Values estimated by a neural network for known or invented materials:

tetragonal Cd2ZnSiS4 (I-4, tetragonal) by ML-r²SCANh, of the electrons alone, at long wavelengths => birefringence 0.034
monoclinic Ba2LaWO6 (C2/m, monoclinic) by ML-r²SCAN+U and HSE06 => birefringence 0.032
orthorhombic KSrScO4 (Pnma, orthorhombic) by ML-r²SCAN+U and HSE06 => birefringence 0.062
monoclinic NaZrNbO5 (P21/c, monoclinic) by ML-DFT (r2SCAN) => birefringence 0.101
tetragonal Sr4RaAu2O8 (I4/mmm, tetragonal) by ML-hybrid DFT (HSE06) => birefringence 0.200
rhombohedral GdSc2BiSe6 (R3m, rhombohedral) by ML-r²SCAN and r²SCAN+rVV10 => birefringence 0.230
triclinic La2Y3Tl3Ag2S10 (P-1, triclinic) by ML-r²SCAN and r²SCAN+rVV10 => birefringence 0.080
orthorhombic Ba4Fe6Hg2O15 (C2221, orthorhombic) by ML-r²SCAN+U and HSE06 => birefringence 0.059
BaNiF4 (Cmc21) by ML-r²SCAN+U and HSE06 => birefringence 0.034
triclinic Fe12CuAg2H9O24 (P-1, triclinic) by ML-r²SCAN, of the electrons alone, at long wavelengths => birefringence 0.132
manganocolumbite (manganese(II) niobate) by ML-HSE06, on the structure from r²SCAN+U, of the electrons alone, at long wavelengths => birefringence 0.114
La2NiPdO6 (P21/c) by ML-hybrid DFT (HSE06) => birefringence 0.035
tetragonal SrGe2Se4S2 (P-421m, tetragonal) by ML-hybrid DFT (HSE06) => birefringence 0.219
AlSc(BO3)2 (P-1) by ML-r²SCAN0, of the electrons alone, at long wavelengths => birefringence 0.076
orthorhombic VOF3 (vanadium trifluoride oxide) (P212121, orthorhombic) by ML-DFT (r2SCAN) => birefringence 0.128
tetragonal In2GaP3 (I-4m2, tetragonal) by ML-hybrid DFT (HSE06) => birefringence 0.009
monoclinic Ga2MnCrO6 (P21/c, monoclinic) by ML-r²SCAN+U and HSE06 => birefringence 0.125
tetragonal Rb5Pr4Si4O16F (I-4, tetragonal) by ML-DFT (r2SCAN) => birefringence 0.012
YAgS2 (P3m1) by ML-hybrid DFT (HSE06) => birefringence 0.036
Co2Ti3O8 (C2/m) by ML-hybrid DFT (HSE06) => birefringence 0.265
orthorhombic Ca2LaNbN4 (Pmn21, orthorhombic) by ML-hybrid DFT (HSE06) => birefringence 0.105
orthorhombic MnTiO4 (Pnma, orthorhombic) by ML-hybrid DFT (HSE06) => birefringence 0.368
hexagonal LaCeH2Cl4 (P-6m2, hexagonal) by ML-r²SCAN+rVV10 and HSE06 => birefringence 0.146
hexagonal FeRe3O12 (P63/m, hexagonal) by ML-PBEsol+U => birefringence 0.038
tetragonal Ca3PtO5 (I4/mcm, tetragonal) by ML-hybrid DFT (HSE06) => birefringence 0.147
ErPt3O2(SO3)2Cl (Pmmn) by ML-hybrid DFT (HSE06) => birefringence 0.131
monoclinic Gd2MgZrO6 (P21/c, monoclinic) by ML-HSE06, on the structure from r²SCAN, of the electrons alone, at long wavelengths => birefringence 0.051
tetragonal BeHfN2 (I41/amd, tetragonal) by ML-hybrid DFT (HSE06) => birefringence 0.050
tetragonal ordered Mg0.8Zn0.2S (I-4m2, tetragonal) by ML-hybrid DFT (HSE06) => birefringence 0.009
rhombohedral Ba7Mn(BO3)6 (R-3, rhombohedral) by ML-hybrid DFT (HSE06) => birefringence 0.033
cubic Sn3PbI8 (Im-3m, cubic) by ML-r²SCAN and r²SCAN+rVV10 => birefringence 0.007
monoclinic BaAs2O4 (P21/c, monoclinic) by ML-DFT (r2SCAN) => birefringence 0.100